ML-r2SCAN+rVV10 with HSE06 band edges predicts that a Mnᵢ center in monoclinic MnTiO₃ in P2₁/m (remark: further charges may be stable) has a transition level above valence band (+1/0) of 2.9 eV.

ML-r2SCAN+rVV10 gives non-crystalline 51SnO2–40.6ZnO–4.2Ga2O3–4.2BaO (mol%) (remark: a learned potential made the glass) a formation energy of -1.8 eV/atom.

ML-r2SCAN+rVV10 with HSE06 band edges gives Re(0001)/single-layer SnO (remark: this method failed a lab check) an electron barrier of 1.6 eV.

ML-r2SCAN+rVV10 predicts that amorphous HfBOH (atomic ratio Hf:B:O:H = 14:38:8:40, mass density 2.289 g cm⁻³) (remark: a learned potential made the glass) has a Young's modulus of 211 GPa.

ML-PBEsol predicts that orthorhombic Rh₃Ti₅(001) surface in Pmm2 has a surface energy of 2.2 J/m².

ML-HSE06 + SOC predicts that the In₀.₁₈₇₅Al₀.₇₅Ga₀.₀₆₂₅As/In₀.₃₁₂₅Al₀.₂₅Ga₀.₄₃₇₅As₀.₁₈₇₅P₀.₈₁₂₅ heterojunction, (001) orientation, at the in-plane lattice constant of GaP₀.₆₂₅Sb₀.₃₇₅ (remark: this method failed a lab check) has an electron barrier from the first layer into the second of 0.0 eV.

ML-r2SCAN+rVV10 predicts that amorphous Al₂₂.₄La₁₇.₆O₆₀ (remark: a learned potential made the glass) has a Young's modulus of 97 GPa.

ML-PBEsol gives tetragonal Ca₃Mn₂V₂(103) surface in I4/mmm a work function of 3.1 eV.

ML-r2SCAN gives monoclinic B₇C₂N₇ in Cm a bulk modulus of 149 GPa.

ML-r2SCAN+rVV10 gives monoclinic Si₃Bi₂S₉ in Cm a hole mass of 2.0 m_e.

ML-r2SCAN predicts that AlCo on top of SiO₂ (remark: a learned potential made the glass; this method failed a lab check) has an effective work function of 4.0 eV.

ML-r2SCAN predicts that amorphous Ge₂₂.₃W₅.₅In₄.₅O₆₇.₇ (remark: a learned potential made the glass) has a static dielectric constant of 8.

ML-DD-RSH-CAM predicts that B on Zn's site in Zn3Ge3N4 in I212121 (remark: further charges may be stable) has a transition level above valence band (+1/0) of 1.2 eV.

ML-r2SCAN predicts that monoclinic Rb₂B₂Te₇ in C2/c has a mean electron mass of 0.8 electron masses.

ML-r2SCAN predicts that a dilute Ag dopant in tetragonal Al in I4/mmm has a heat of solution from its element of 0.3 eV.

ML-r2SCAN+rVV10 with HSE06 band edges gives VS₂/single-layer SnSe₂ (remark: this method failed a lab check) an electron barrier of 0.5 eV.

ML-HSE06 on a learned potential's paths gives O vacancy hopping in tetragonal SiZr₃O₈ in I4̄2m (ion charge: -2, path: the easiest) a migration barrier of 0.6 eV.

ML-r2SCAN gives hexagonal Rb₂Te₂ in P6̄2m a hole mass of 1.5 m_e.

ML-r2SCAN predicts that diamond(001) contacted by SrSi has an interface energy of 4.0 J/m².

ML-r2SCAN gives monoclinic NbZn₂Si(101̄) surface in Cm a work function of 4.4 eV.

ML-r2SCAN predicts that GaN(101̄0) contacted by VN has an interface energy of 1.4 J/m².

ML-r2SCAN gives amorphous SiO2/HfO2 with an oxide layer of 75% Dy and 25% Na (remark: a learned potential made the glass; this method failed a lab check; the HfO2 is largely crystalline) a threshold shift of -0.80 V.

ML-r2SCAN+U gives monoclinic VTi₂Mg₆O₁₀ in P2₁ a mean electron mass of 5 electron masses.

ML-r2SCAN gives rhombohedral Ga₃RhY₂(213̄1) surface in R3̄m a work function of 3.4 eV.